Estimates for ideal, clean interfaces

{"compound": "film of VH2(111) on MgO(100)", "method": "ML-estimated r2SCAN+rVV10", "remark": "this method failed a lab check: work of separation", "work of interfacial separation [J m-2]": 0.52}
{"compound": "film of V8N(110) on Li3TaO4(001)", "method": "ML-estimated r2SCAN+rVV10", "remark": "this method failed a lab check: work of separation", "work of interfacial separation [J m-2]": 2.57}
{"compound": "Fd-3m Ti2C(100) on F-43m YNiSb(100)", "method": "ML-estimated r2SCAN+rVV10", "remark": "this method failed a lab check: work of separation", "work of interfacial separation [J m-2]": 2.4}
{"compound": "Pm-3m TmAu(110) on Fm-3m Co(111)", "method": "ML-estimated r2SCAN+rVV10", "work of interfacial separation [J m-2]": 3.28}